# A fitted model's guesses for known or invented materials (not simulated directly)

cubic cesium thallium vanadium bromide Cs₂TlVBr₆ (Fm3̄m) by ML-r2SCAN+U+rVV10 => predicted Eg (direct) 1.12 eV
monoclinic francium cerium fluoride FrCeF₅ (P2₁/c) by ML-r2SCAN => predicted Eg (direct) 2.74 eV
orthorhombic CsTbGeS₄ (P2₁2₁2₁) by ML-HSE06 (remark: 4f levels left out) => predicted Eg (direct) 3.61 eV
orthorhombic scandium fluoride ScF₃ (Cmmm) by ML-HSE06 => predicted Eg (direct) 8.81 eV
monoclinic Sn₁₀H₁₇BN₄O₅ (P2₁) by ML-r2SCAN+rVV10 => predicted Eg (direct) 2.28 eV
tetragonal Ta₂Nb₄Ge₃O₁₈ (P4₂/mnm) by ML-HSE06 => predicted Eg (direct) 2.30 eV
MgZr4(PS4)6 (Pc) by ML-r2SCAN => predicted Eg (direct) 2.20 eV
monoclinic NaFe₂Mg₂CrV₄O₁₆ (C2/m) by ML-r2SCAN => predicted Eg (direct) 0.31 eV
tetragonal Mg₄As₂O (I4/mmm) by ML-r2SCAN => predicted Eg (direct) 2.25 eV
Zn2AuPO6 (C2/m) by ML-r2SCAN+rVV10 => predicted Eg (direct) 1.99 eV
cubic sodium selenide Na₂Se (Fm3̄m) by ML-r2SCAN+rVV10 => predicted Eg (direct) 2.63 eV
monoclinic MnMo₂Se₄S₂ (Cc) by ML-r2SCAN+rVV10 => predicted Eg (direct) 0.52 eV
C6H3BrF5N (P-1) by ML-HSE06 => predicted Eg (direct) 4.99 eV
orthorhombic lithium tungsten sulfide Li₂WS₄ (Pnma) by ML-HSE06 => predicted Eg (direct) 2.71 eV
trigonal InAlTe₂ICl (P3m1) by ML-HSE06 => predicted Eg (direct) 2.07 eV
monoclinic sodium calcium gallium nitride NaCaGa₃N₄ (P2/m) by ML-r2SCAN => predicted Eg (direct) 1.85 eV
BaSr3S4 (P4/mmm) by ML-HSE06 => predicted Eg (direct) 3.28 eV
monoclinic manganese gallium oxide MnGa₂O₄ (Cm) by ML-r2SCAN+U => predicted Eg (direct) 1.45 eV
Tl2AsS3 (C2/m) by ML-HSE06 => predicted Eg (direct) 2.04 eV
orthorhombic rubidium copper fluoride RbCu₂F₅ (Cmcm) by ML-r2SCAN => predicted Eg (direct) 1.23 eV
rhombohedral AlGaSi₂As₈Te₆ (R3) by ML-r2SCAN+rVV10 => predicted Eg (direct) 1.15 eV
HoMo6Se8 (R-3) by ML-GW (G0W0 from HSE06) (remark: 4f levels left out) => predicted Eg (direct) 1.01 eV
tetragonal Dy₂HfSe₄O₁₆ (I4₁22) by ML-r2SCAN+rVV10 (remark: 4f levels left out) => predicted Eg (direct) 4.41 eV
trigonal rubidium scandium aluminum fluoride Rb₃Sc₂AlF₁₂ (P3₁) by ML-HSE06 => predicted Eg (direct) 8.95 eV
monoclinic cesium zinc fluoride Cs₂Zn₃F₈ (C2/m) by ML-HSE06 => predicted Eg (direct) 6.59 eV
rhombohedral cadmium osmium fluoride CdOsF₆ (R3̄) by ML-HSE06 => predicted Eg (direct) 2.36 eV
Al2V2Ni3O11 (P-43m) by ML-r2SCAN+U => predicted Eg (direct) 2.51 eV
monoclinic cesium silver tin oxide Cs₃AgSn₂O₆ (C2/m) by ML-r2SCANh => predicted Eg (direct) 2.56 eV
rhombohedral rubidium potassium gallium chloride RbKGa₂Cl₈ (R3̄) by ML-r2SCAN+rVV10 => predicted Eg (direct) 5.33 eV
triclinic Sn₂GeOsS₄ (P1) by ML-PBEsol => predicted Eg (direct) 1.09 eV
trigonal lanthanum rhodium nitride LaRhN₂ (P3̄m1) by ML-HSE06 => predicted Eg (direct) 1.47 eV
orthorhombic lithium magnesium bromide Li₂MgBr₄ (Fmmm) by ML-HSE06 => predicted Eg (direct) 5.70 eV